Surrogate-model predictions for materials that may not exist:

With ML-r2SCAN, we obtain for the Ti3CTe (110) surface [Cmcm] an electron work function of 3.85 eV.
With ML-r2SCAN+rVV10, we obtain for the BiCuSe2 (015) surface [Pnma] a surface energy per unit area of 0.46 J/m2.
With ML-HSE06, we obtain for amorphous Si83Y17 oxynitride with 27% N (remark: a learned potential made the glass) an estimated band gap (tail states included) of 4.67 eV.
Calculations on interstitial H in GeO [P212121] with an ML model of the study of a defect (r2SCAN, against HSE06's band edges) (remark: further charges may be stable) yield a defect formation energy E_f (EF at midgap, most favorable chemical potentials) of 1.51 eV.
Calculations on UCr4C4 [I4/m] with ML-r2SCAN yield a plasma frequency of 1.85 eV.
Calculations on Nb7Cu16Si7Ge8 [R3c] with ML-r2SCAN yield a plasma frequency of 2.36 eV.
With ML-r2SCAN, we obtain for the (101) surface of Sc3Ni2Os4 [I41/amd] an electron work function of 3.52 eV.
Calculations on the largely disordered Ga3Zr/amorphous alumina interface with ML-r2SCAN (remark: a learned potential made the glass) yield an unrelaxed work of separation of 1.16 J/m2.
With an ML model of a dielectric-dependent hybrid + SOC, we obtain for β-Al0.5In0.25Ga1.25O3/β-(Al0.375Ga0.625)2O3 (substrate: β-Al0.25Ga1.75O3(−201)) (remark: this method failed a lab check) a barrier height for holes going from the first layer to the second layer of 0.28 eV.
Calculations on Y4BeTe2 [Cmcm] with ML-r2SCAN yield a formation enthalpy of -0.92 eV per atom.
Calculations on the ZnAl2SiO6 (10-1) surface [P21/c] with ML-r2SCAN yield a surface energy per unit area of 1.26 J/m2.
Calculations on the Ag3Hf/amorphous hafnium oxide interface, interfacial oxygen 7 nm⁻² with ML-r2SCAN (remark: a learned potential made the glass) yield an unrelaxed work of separation of 4.11 J/m2.
With ML-r2SCAN+rVV10, we obtain for Ba4CeSb4 [P42/nmc] a me* of 12.2 m_e.
Calculations on Ca substituting for Na (Ca_Na) in tetragonal NaBH4 [P42/nmc] with ML-HSE06 (remark: further charges may be stable) yield an E(0/-1) - E_VBM of 7.45 eV.
With ML-r2SCAN+rVV10 with HSE06 band edges, we obtain for monolayer HfSe2 on Mo(110) (remark: this method failed a lab check) an n-SBH of 0.22 eV.
Calculations on vacancy-ordered double perovskite cesium zirconium chloride (111) on a tetragonal InGaP2 (112) [zincblende (110)] substrate, lattice match 3 with ML-r2SCAN+rVV10 with HSE06 band edges yield a barrier height for holes going from the film to the substrate of -2.72 eV.
With ML-r2SCAN+U+rVV10, we obtain for the (110) surface of Ca2Mn(BO3)2 [C2/m] (from the bulk band edges) an E_vac − E_VBM of 4.00 eV.
With ML-r2SCAN+rVV10 with HSE06 band edges, we obtain for tetragonal potassium tetrachloroplatinate (001) on a hexagonal boron nitride (0001) substrate a barrier height for holes going from the film to the substrate of 2.22 eV.
With ML-r2SCAN, we obtain for Gd9Bi6P5O15 [C2/m] (at 300 K) an isotopically pure κph of 2.12 W m-1 K-1.
Calculations on F-43m CdTe(100) on P42/n W3Te(100) with ML-r2SCAN+rVV10 (remark: this method failed a lab check) yield a separation work of 0.60 J/m2.
With an ML model of a dielectric-dependent hybrid + SOC, we obtain for β-Al0.5In0.25Ga1.25O3/β-Al1.5In0.25Ga0.25O3 on β-Al1.5Ga0.5O3(010) (remark: this method failed a lab check) a barrier height for electrons going from the first layer to the second layer of 0.80 eV.
With ML-r2SCAN+rVV10, we obtain for NiAuTe [P4/nmm] a bulk elastic modulus of 101 GPa.
With ML-HSE06, we obtain for the La2OSe2 (101) surface [Pnma] (from the bulk band edges) an E_vac − E_VBM of 6.02 eV.
With ML-r2SCAN+rVV10, we obtain for Ga3S7 [Cc] (at 300 K) an isotopically pure κph of 2.51 W m-1 K-1.